Estimates for ideal, clean interfaces

[ML-estimated r2SCAN+rVV10] Fm-3m ThN(111)/Pnma Nb2C(201) interface: work of separation = 3.4 J/m²
[ML-estimated r2SCAN+rVV10] scheelite-type HfGeO4(112) with a Sn(100) overlayer (remark: this method failed a lab check: a work of adhesion's change between two substrates): work of separation = 1.1 J/m²
[ML-estimated r2SCAN+rVV10] I4/mcm Ta5Ge3(110)/P4/mmm PdHg(101) interface: work of separation = 3 J/m²
[ML-estimated r2SCAN+rVV10] R-3m PtCoO2(0001)/Im-3m W(111) interface: work of separation = 6.6 J/m²
[ML-estimated r2SCAN+rVV10] Fm-3m Ni(111) on F-43m ZnTe(111)B (remark: this method failed a lab check: work of separation): work of separation = 1.8 J/m²
[ML-estimated r2SCAN+rVV10] Pm-3m Sc3InN(111) on P4/nmm CuMnAs(100): work of separation = 2.5 J/m²
[ML-estimated r2SCAN+rVV10] P63/mmc Ti2GaN(0001)/Pnma TiB(101) interface: work of separation = 4.7 J/m²
[ML-estimated r2SCAN+rVV10] Y(0001) on HfN(110) (rock salt structure) (remark: this method has passed no lab check, and failed one on pairs that react): work of separation = 3.6 J/m²
[ML-estimated r2SCAN+rVV10] I4/mmm WSi2(001)/I4/mcm Mo5Si3(110) interface: work of separation = 3.8 J/m²
[ML-estimated r2SCAN+rVV10] I4/mcm Hf2Si(001)/Fm-3m PbS(100) interface (remark: this method failed a lab check: work of separation): work of separation = 2.9 J/m²
[ML-estimated r2SCAN+rVV10] P4/mmm TiAl(001)/P4/mbm Ta3B2(111) interface: work of separation = 5.2 J/m²
[ML-estimated r2SCAN+rVV10] R-3m MoB2(10-14)/P63/mmc BaAgP(11-20) interface (remark: this method failed a lab check: work of separation): work of separation = 2.2 J/m²
[ML-estimated r2SCAN+rVV10] Pmmn Cu3Sn(100)/P63/mmc BaAgSb(0001) interface (remark: this method failed a lab check: work of separation): work of separation = 0.8 J/m²
[ML-estimated r2SCAN+rVV10] Pm-3m Pd3Sn(100)/C2/c NdB3O6(10-1) interface (remark: this method failed a lab check: work of separation): work of separation = 0.9 J/m²
[ML-estimated r2SCAN+rVV10] Pm-3m ZrRu(111)/I4/mmm Pt2Si(112) interface: work of separation = 4.1 J/m²
[ML-estimated r2SCAN+rVV10] R-3c IrF3(10-14)/Cmcm SnSe(111) interface: work of separation = 2.3 J/m²
[ML-estimated r2SCAN+rVV10] delafossite-type PtCoO2(01−12) with a Sc(0001) overlayer (remark: this method has passed no lab check, and failed one on pairs that react): work of separation = 4.3 J/m²
[ML-estimated r2SCAN+rVV10] Pm-3m MgAu(110)/I4122 CdAs2(100) interface (remark: this method failed a lab check: work of separation): work of separation = 1.1 J/m²
[ML-estimated r2SCAN+rVV10] P63/mmc Ta2AlC(0001) on P63/mmc Ti(0001): work of separation = 5.2 J/m²
[ML-estimated r2SCAN+rVV10] R-3m Bi2Se3(0001)/Fm-3m Cs2PbCl6(111) interface: work of separation = 0.2 J/m²
[ML-estimated r2SCAN+rVV10] Fm-3m Au(111)/Fd-3m LaPt2(100) interface: work of separation = 2.4 J/m²
[ML-estimated r2SCAN+rVV10] Fm-3m YPo(100)/Pm-3m VTc(100) interface: work of separation = 2.5 J/m²
[ML-estimated r2SCAN+rVV10] Pnma IrGe(011)/I4/mcm BaTe2(101) interface (remark: this method failed a lab check: work of separation): work of separation = 1.4 J/m²
[ML-estimated r2SCAN+rVV10] Cmce Ba5Sb4(100)/I4/mmm Ca4P2O(001) interface: work of separation = 0.6 J/m²